Estimates from a network trained on simulations for possibly hypothetical materials (not calculations).

CaBiSiS4 [P4/nnc, tetragonal] by ML-DFT-r2SCAN (remark: without LO-TO splitting) => top zone-centre optical mode 549 1/cm
Rb2Nb6VI18 [R-3, rhombohedral] by ML-r²SCAN+U (remark: without LO-TO splitting) => top zone-centre optical mode 239 1/cm
FeCrO3 [R32, rhombohedral] by ML-r²SCAN+U (remark: without LO-TO splitting) => top zone-centre optical mode 666 1/cm
CaIr7Pd5Rh2Au6 [P-42m, tetragonal] by ML-DFT-r2SCAN (remark: without LO-TO splitting) => top zone-centre optical mode 242 1/cm
RbO2H2F [P-42_1m, tetragonal] by ML-DFT-r2SCAN (remark: without LO-TO splitting) => top zone-centre optical mode 3323 1/cm
Ce2Ta2O7Cl2 [C2/m, monoclinic] by ML-r²SCAN+U (remark: without LO-TO splitting) => top zone-centre optical mode 875 1/cm
YBiS2O7 [Ccce, orthorhombic] by ML-r²SCANh (remark: without LO-TO splitting) => top zone-centre optical mode 1074 1/cm
SrFeSi4O10 [P2_12_12, orthorhombic] by ML-r²SCAN+U (remark: without LO-TO splitting) => top zone-centre optical mode 1189 1/cm
Li2Pb2O3 [I2_13, cubic] by ML-DFT-r2SCAN (remark: without LO-TO splitting) => top zone-centre optical mode 610 1/cm
IrBr3 [C2/m] by ML-r²SCAN+rVV10 (remark: without LO-TO splitting) => top zone-centre optical mode 231 1/cm
Cu3TaSe3S [R3m] by ML-DFT-r2SCAN (remark: without LO-TO splitting) => top zone-centre optical mode 397 1/cm
Pb2IrO4 [Pbam, orthorhombic] by ML-r²SCANh (remark: without LO-TO splitting) => top zone-centre optical mode 628 1/cm
CaDy2O4 [Fd-3m, cubic] by ML-DFT-HSE06 (remark: without LO-TO splitting) => top zone-centre optical mode 570 1/cm
SrHfSnO5 [Cmc2_1, orthorhombic] by ML-DFT-HSE06 (remark: without LO-TO splitting) => top zone-centre optical mode 803 1/cm
Ca5Sn2P6 [Pbam] by ML-DFT-r2SCAN (remark: without LO-TO splitting) => top zone-centre optical mode 353 1/cm
ordered Ta0.25Nb0.75C [Pm-3m, cubic] by ML-DFT-r2SCAN (remark: without LO-TO splitting) => top zone-centre optical mode 611 1/cm
BiCdO2Cl [I4mm] by ML-r²SCAN+D4 (remark: without LO-TO splitting) => top zone-centre optical mode 507 1/cm
ZnGaON [Pca21] by ML-DFT-r2SCAN (remark: without LO-TO splitting) => top zone-centre optical mode 695 1/cm
Mg5BN3F4 [R3, rhombohedral] by ML-r²SCAN+rVV10 (remark: without LO-TO splitting) => top zone-centre optical mode 1421 1/cm
CaCeI4 [C2/c, monoclinic] by ML-r²SCAN+U (remark: without LO-TO splitting) => top zone-centre optical mode 165 1/cm
GaBF4 [Pnma, orthorhombic] by ML-r²SCAN+rVV10 (remark: without LO-TO splitting) => top zone-centre optical mode 1173 1/cm
BaBeSiO4 [Cm] by ML-DFT-r2SCAN (remark: without LO-TO splitting) => top zone-centre optical mode 1017 1/cm
Cd2GeAs4 [Pnma] by ML-DFT-r2SCAN (remark: without LO-TO splitting) => top zone-centre optical mode 285 1/cm
ZnNiPt2O6 [Cmmm, orthorhombic] by ML-r²SCAN+U (remark: without LO-TO splitting) => top zone-centre optical mode 740 1/cm
MgSc2MoO6 [I4_1/amd, tetragonal] by ML-r²SCAN+U (remark: without LO-TO splitting) => top zone-centre optical mode 713 1/cm
SnICl [Pnma, orthorhombic] by ML-r²SCAN+rVV10 (remark: without LO-TO splitting) => top zone-centre optical mode 215 1/cm
MgSc2AlGa3O10 [P2_1/c, monoclinic] by ML-HSEsol (remark: without LO-TO splitting) => top zone-centre optical mode 817 1/cm
GeRuO4 [C2/m, monoclinic] by ML-r²SCAN+U (remark: without LO-TO splitting) => top zone-centre optical mode 773 1/cm
RbLuO2 [R-3m] by ML-DFT-HSE06 (remark: without LO-TO splitting) => top zone-centre optical mode 501 1/cm
YSbSe3 [R3m] by ML-r²SCAN+rVV10 (remark: without LO-TO splitting) => top zone-centre optical mode 215 1/cm
YPtSb [P2/c, monoclinic] by ML-DFT-r2SCAN (remark: without LO-TO splitting) => top zone-centre optical mode 182 1/cm
Tm2Cr2O7 [Fd-3m, cubic] by ML-r²SCAN+U (remark: without LO-TO splitting) => top zone-centre optical mode 723 1/cm